These calculated values have been blurred a little, so none is exact.

Applied to Mg in place of Ge or Si at the interface of Si0.5Ge0.5 on Si(110) (1.19×10¹⁴ per cm²) (remark: another sort of site lies lower; the alloy is an ordered stand-in), approximate HSE06 gives the impurity energy at the interface relative to the Si interior as -0.62 eV.
[approximate HSE06] The impurity energy at the interface relative to the Si interior for S replacing Ge or Si at the interface between Si0.75Ge0.25 and the Si(110) substrate (1.19×10¹⁴ per cm²) (remark: the alloy is an ordered stand-in) is about -0.1 eV.
In the approximate r2SCAN with HSE06 band edges description of a crystalline VWN2/amorphous ZrO2 gate stack, with 2 interfacial O atoms per nm² (remark: a learned potential made the glass; doubtful), the Schottky barrier to the valence band is 4.21 eV.
Turning to the SnO2(110)/BeS(110) heterojunction, the approximate r2SCAN+rVV10 with HSE06 band edges CBO (SnO2 relative to BeS) amounts to about -3.25 eV.
For a system consisting of diffusion of zinc-site sodium via zinc vacancies in zinc monoxide (P6_3mc, #186, wurtzite, triply negative) (remark: The guest and the vacancy have formal charges of one sign, so they may repel, and be kept together only by the definition), the approximate r2SCAN energy barrier for migration within the (0 0 1) plane is about 1.1 eV.
Using approximate HSE06, we find that the migration barrier for 3D percolation for diffusion of zinc-site copper via zinc vacancies in zinc monosulfide (F-43m, #216, zinc-blende, doubly negative, unpaired electrons: 1) is 1.31 eV.
The approximate r2SCAN+rVV10 with HSE06 band edges result for the CBO (BN relative to MoS2) of the hexagonal BN(0001)/hexagonal MoS2(0001) heterojunction is 3.3 eV.
We report the approximate HSE06 binding energy (positive = bound) for neutral pair from neutral constituents for an yttrium–boron defect pair (Y_Al–B_Al) in wurtzite aluminium nitride (P6_3mc, #186) as about 0.01 eV.
Result for the Ge/Si0.25Ge0.75(001) heterojunction with an interfacial Ge or Si atom replaced by Zn (1.59×10¹⁴ per cm²) (remark: the alloy is an ordered stand-in), approximate HSE06 level, energy of transfer from bulk Si0.25Ge0.75 to bulk germanium: -0.14 eV.
The upper-bound migration barrier for 3D percolation that approximate r2SCAN assigns to diffusion of zinc-site copper via zinc vacancies in zinc monoxide (P6_3mc, #186, wurtzite, doubly negative, unpaired electrons: 1) is 0.30 eV.
The value we adopt for the approximate r2SCAN E_b (solute–vacancy, positive = attractive) of diffusion of niobium-site chromium via niobium vacancies in columbium (Im-3m, #229, bcc) is 0.23 eV.
For Ga_Si at the a-Zr0.50Si0.50/Si contact (plane 3, site 1, 4 Si neighbours, sample 3), we find the approximate HSE06 (VASP, unrelaxed) bulk-to-site segregation energy to be about -0.86 eV.
Estimated binding energy (positive = bound) for neutral pair from neutral constituents for a magnesium–carbon defect pair (Mg_B–C_N) in boron nitride (F-43m, #216) (approximate HSE06): 1.96 eV.
